Estimates for ideal, clean interfaces

Compound & Theory & Work of separation [J/m²] \\
\hline
γ-Li$_3$PO$_4$(100)/rhombohedral Ba$_2$PCl(10$\bar{1}$4) & surrogate r2SCAN+rVV10 & 0.8 \\
Pm-3m NbIr3(110) on Fm-3m Al(111) & surrogate r2SCAN+rVV10 & 5.3 \\